{"compound": "ordered Sn0.25Ge0.5Si0.25", "space_group": "I-42d, tetragonal", "method": "ML-r2SCAN", "ε_elec from r2SCAN": 16.3}